Estimates for ideal, clean interfaces

| compound | functional | remark | work of separation W_sep [J/m2] |
|---|---|---|---|
| Ir(001) on Mo-ended Mo2B(001) (CuAl2 structure) | ML-r2SCAN+rVV10 | this method has passed no lab check, and failed one on pairs that react | 6.3 |
| I4/mcm Ta5Si3(101) on I4/mmm K2HgO2(110) | ML-r2SCAN+rVV10 | this method failed a lab check: work of separation | 2.7 |
| TiIr3(111) with a Pd3Sn(111) overlayer | ML-r2SCAN+rVV10 | - | 4.2 |
| Fm-3m LiCl(100) on P63/mmc YSF(10-10) | ML-r2SCAN+rVV10 | - | 0.3 |
| rhombohedral LaAlO3(01-12) with a TaP(001) overlayer | ML-r2SCAN+rVV10 | this method failed a lab check: work of separation | 2 |
| Ni3Sn4(001) with an Yb(111) overlayer | ML-r2SCAN+rVV10 | - | 2.2 |
| HfS2(0001) with a MgAu(111) overlayer | ML-r2SCAN+rVV10 | this method failed a lab check: work of separation | 0.9 |
| AuI(001) with a PtGeSe(010) overlayer | ML-r2SCAN+rVV10 | - | 0.3 |